formula	symmetry	case	theory	result
orthorhombic Co2Cu3O5	Cmmm	at 300 K	ML-DFT (r2SCAN)	lattice thermal conductivity 13.5 W/(m K)
SrCu2Zn	R3m	-	ML-DFT (r2SCAN)	interband ε2 (5 eV) 3.32